Output of a DFT surrogate (not simulated directly)

ML-r²SCAN+rVV10 with HSE06 band edges predicts that C2/m NbSb2(001) on Pnma GeS(100) (remark: this method failed a lab check) has an n-SBH of 0.66 eV. ML-r²SCAN with HSE06's shift gives amorphous Zr54Ta28Hf18 oxide (remark: a learned potential made the glass; this method failed a lab check) a predicted E_g (Tauc) of 4.88 eV. ML-r²SCAN with HSE06 band edges gives Be_La in rhombohedral Ba6SrZrLa6O18 (R-3, #148) (in the growth regime where the defect forms most readily) (remark: further charges may be stable) a defect formation enthalpy with the Fermi energy at midgap of 1.53 eV. ML-r2SCAN gives the Ru(Ga) alloy at 400 K a GB segregation free energy of -0.53 eV. ML-r2SCAN gives the (110) surface plane of tetragonal SrSb2O4 (P4_2/mbc, #135) an ionisation energy of 5.57 eV. ML-HSE06 with spin–orbit coupling predicts that In0.1875Al0.8125As0.1875Sb0.8125/AlAs0.3125Sb0.6875 on InP(001) (remark: this method failed a lab check) has a valence band offset (first layer relative to the second layer) of 0.27 eV. ML-PBEsol predicts that orthorhombic Sn6Ti5Sc5 (Amm2, #38) has a modulus of rigidity of 54 GPa. ML-r²SCAN and r²SCAN+rVV10 predicts that Y2Cd3In3Sb2As3Se9 (P-1) has a high-frequency dielectric constant ε_∞ of 10.4. ML-r²SCAN+rVV10 predicts that triclinic PrK2SbS4 (P-1, #2) (temperature: 300) has an average LTC at 300 K excluding isotope scattering, from r2SCAN Boltzmann transport calculations of 1.11 W/(m·K). ML-r2SCAN gives VBa in contact with a-ZrO2 (remark: a learned potential made the glass) a W_sep (unrelaxed) of 2.79 J/m^2. ML-r2SCAN predicts that cubic TcRaO3 (Pm-3m, #221) has a predicted bandgap of 1.35 eV. ML-r²SCAN+rVV10 with HSE06 band edges predicts that Na (110) on LaGaO3 (100) (orthorhombic perovskite type) has an n-SBH of 1.27 eV.